Neural-network predictions for known or invented materials (not calculations).

crystal	symmetry	case	functional	remark	result
Na2LiSn3N3	P31m	-	ML-r2SCAN+rVV10	-	shear modulus of elasticity 33.1 GPa
Al2S	P31m	Al_S + S_Al antisite pair, charge: 0	ML-r2SCAN+rVV10	-	energy cost of swapping two nearby atoms 1.79 eV
Ca3Co2Cd	P4/mmm	(001) surface	an ML model of the study of adsorption in HSE06 (starting from r2SCAN's structures)	-	energy of hydrogen adsorption with the Heyd–Scuseria–Ernzerhof (HSE06) functional -0.55 eV
crystalline MoRu on a-Al2O3	-	-	ML-r²SCAN	a learned potential made the glass	unrelaxed W_ad 2.30 J/m²
amorphous Te-Ag (5 at.% Ag, balance Te)	-	-	ML-r2SCAN+rVV10	a learned potential made the glass	formation energy E_f 0.12 eV per atom
La0.5Bi0.5Ga0.5Y0.5O3/PbHfO3, pseudomorphic on PrScO3(001)	-	-	an ML model of a dielectric-dependent hybrid with spin–orbit coupling	this method failed a lab check	CBM of PbHfO3 relative to La0.5Bi0.5Ga0.5Y0.5O3 -0.47 eV
ordered Sr0.5Ba0.5Al2O4	Imm2	-	ML-HSE06	-	predicted electronic band gap 6.13 eV
HoSn2Sb2Te2Au13	R-3m	-	ML-r²SCAN	-	ΔH_f -0.16 eV per atom
Si2B6As2Se7	P6_3mc	-	ML-r²SCAN	-	ε_∞ (r2SCAN) 7.53
Zr6FeAl2 on c-BN(001)	-	-	ML-r2SCAN with HSE06 band edges	this method failed a lab check	φ_Bn 3.21 eV
AgRu2(P2O7)2	P-1	(001) facet	an ML model of the study of adsorption in HSE06 (starting from r2SCAN+rVV10's structures)	-	energy of oxygen adsorption with the Heyd–Scuseria–Ernzerhof (HSE06) functional 3.06 eV
orthorhombic ScAlN2 (010) [wurtzite (10-10)] deposited on orthorhombic BiCuS2 (001)	-	-	ML-r2SCAN+rVV10 with HSE06 band edges	-	VBM of ScAlN2 relative to BiCuS2 -0.52 eV
Au in Pt at 800 K	-	-	ML-r²SCAN	-	free energy of grain boundary segregation -0.15 eV
CaCl·H2O	Cmcm	-	ML-r²SCAN	-	ΔH_f -1.87 eV per atom
WNiCu2	Pmmn	-	ML-r²SCAN	-	predicted electronic band gap 0.00 eV
W2CuAl5	P-4m2	(112) facet	ML-RPBE	-	*OH adsorption energy ΔE from RPBE -0.86 eV